Ba2SiO4 (Pnma) by an ML model of a calculation of effective masses (r2SCAN on HSE06's structure, without spin-orbit coupling) → average effective mass of holes 4.0 m_0
Au2Bi4O12Zn3 (I41/a) by ML-DFT-r2SCAN → hole effective mass mp* 2.97 m_0
AuGeKSe3 (C2/m) by ML-r2SCAN+rVV10 → hole effective mass mp* 0.81 m_0
Al2GeMgSe3Zn (Pmc21) by ML-HSE06 with spin-orbit coupling where it matters, averaged at 300 K, over all directions → average effective mass of holes with the HSE06 hybrid functional 0.60 m_0
Ca5Cu2N4 (P4/ncc) by ML-DFT-r2SCAN → hole effective mass mp* 6.9 m_0
Rb3S2Te (P-62m) by ML-r2SCAN+rVV10, without spin-orbit coupling, averaged at 300 K, over all directions → average effective mass of holes 1.81 m_0
F2Fr5O4Sb (Amm2) by ML-DFT-r2SCAN → hole effective mass mp* 4.6 m_0
potassium hexabromopalladate(IV) (K2PdBr6) (P2/c) by ML-r2SCAN+rVV10 → hole effective mass mp* 2.23 m_0